amorphous Si0.73Sr0.27O1.73 by ML-r2SCAN (remark: a learned potential made the glass) => formation energy per atom (ΔEf) -3.03 eV per atom